Formula, Space group, Case, Theory, Remark, Result
ReH7C2O5, P-1, "(001) surface, from the bulk band edges", ML-r2SCAN, -, valence band maximum below the vacuum level 6.4 eV
Au2InAlO4(01-12) surface, "P-3m1, no. 164", -, ML-r2SCAN, -, valence band maximum below the vacuum level 4.9 eV
Hf3Al on amorphous ZrO2 with 2 O/nm² between them, -, -, ML-r2SCAN, a learned potential made the glass, unrelaxed W_sep 4.1 J/m²
amorphous Pb50Ti35P15 oxide, -, -, ML-r2SCAN+rVV10, a learned potential made the glass, dens. 6.3 g cm⁻³
La2Be2NiSi, P-6m2, -, ML-r2SCAN, -, modulus of elasticity in shear 28 GPa
HfScAl2InC4, "C2/m, no. 12", -, ML-r2SCAN, -, bare plasma frequency ωpl 2.0 eV
Ba5Pu2Sn3I30, "R-3c, no. 167", -, ML-r2SCAN, -, electron band mass 5 m_e
"largely disordered W3Ni gate electrode on amorphous HfO2, with 2 interfacial O atoms per nm²", -, -, ML-r2SCAN, a learned potential made the glass, unrelaxed W_sep 3.1 J/m²
trigonal La2O3(01-11)/Fe2P-type Pd2Si(0001) interface, -, -, ML-r2SCAN+rVV10, this method failed a lab check, work of separation per unit area 1.4 J/m²
tetragonal CuInS2(101) with an orthorhombic LaYO3(001) overlayer, -, -, ML-r2SCAN+rVV10 with HSE06 band edges, -, Ev(LaYO3) - Ev(CuInS2) -1.8 eV
GeSeS, "I212121, no. 24", -, ML-r2SCANh, without LO-TO splitting, highest optical phonon frequency at Γ 387 cm⁻¹
Rb3CsSr2O8, P-3m1, -, ML-r2SCAN, -, hole effective mass 7 m_e
FeB-type TiB(101) on a half-Heusler ThNiSn(100) substrate, -, -, ML-r2SCAN+rVV10 with HSE06 band edges, this method failed a lab check, electron barrier height 0.0 eV
In2TeS4, "C2/m, no. 12", -, "ML-r2SCAN, averaged at 300 K, over all directions", -, average effective mass of holes 0.9 m_e
orthorhombic BiVO4(010) with a rhombohedral InSe(0001) overlayer, -, -, ML-r2SCAN+rVV10 with HSE06 band edges, -, Ev(InSe) - Ev(BiVO4) 2.3 eV
LaTi3O6, C2/c, -, ML-r2SCAN+U, -, predicted band-gap energy 1.2 eV